Surrogate-model predictions

{"formula": "Pbcn Mo2C(101) on I41/amd ScVO4(100)", "xc": "ML-predicted r²SCAN+rVV10", "remark": "this method failed a lab check: work of separation", "work per unit area to separate the interface into two free surfaces [J/m²]": 2}
{"formula": "Fd-3m YNi2(100) on Pbcn CaNb2O6(010)", "xc": "ML-predicted r²SCAN+rVV10", "remark": "this method failed a lab check: work of separation", "work per unit area to separate the interface into two free surfaces [J/m²]": 1.97}
{"formula": "CoSi2 (110) [Fm-3m] on TiPtSn (110) [F-43m]", "xc": "ML-predicted r²SCAN+rVV10", "remark": "this method failed a lab check: work of separation", "work per unit area to separate the interface into two free surfaces [J/m²]": 3.13}
{"formula": "ScGe (010) [Cmcm] on TiIr3 (110) [Pm-3m]", "xc": "ML-predicted r²SCAN+rVV10", "work per unit area to separate the interface into two free surfaces [J/m²]": 4.61}
{"formula": "Fd-3m PrMg2(111) on Pm-3m TiTc(100)", "xc": "ML-predicted r²SCAN+rVV10", "work per unit area to separate the interface into two free surfaces [J/m²]": 3.52}
{"formula": "TaN (100) [Fm-3m] on Bi (01-12) [R-3m]", "xc": "ML-predicted r²SCAN+rVV10", "work per unit area to separate the interface into two free surfaces [J/m²]": 1.13}
{"formula": "Y6WO12 (01-12) [R-3] on Na2O (110) [Fm-3m]", "xc": "ML-predicted r²SCAN+rVV10", "work per unit area to separate the interface into two free surfaces [J/m²]": 1.62}
{"formula": "VN (100) [Fm-3m] on Ni (110) [Fm-3m]", "xc": "ML-predicted r²SCAN+rVV10", "work per unit area to separate the interface into two free surfaces [J/m²]": 2.99}
{"formula": "In4Se3 (010) [Pnnm] on PbTiO3 (100) [P4mm]", "xc": "ML-predicted r²SCAN+rVV10", "work per unit area to separate the interface into two free surfaces [J/m²]": 0.34}
{"formula": "Fm-3m LaBi(100) on P63/mmc BaNiO3(11-20)", "xc": "ML-predicted r²SCAN+rVV10", "remark": "this method failed a lab check: work of separation", "work per unit area to separate the interface into two free surfaces [J/m²]": 1.61}
{"formula": "Pt3Ge (101) [I4/mcm] on TmAu (110) [Pm-3m]", "xc": "ML-predicted r²SCAN+rVV10", "work per unit area to separate the interface into two free surfaces [J/m²]": 3.52}
{"formula": "Gd2BiO2 (001) [I4/mmm] on NdPt2 (111) [Fd-3m]", "xc": "ML-predicted r²SCAN+rVV10", "work per unit area to separate the interface into two free surfaces [J/m²]": 2.95}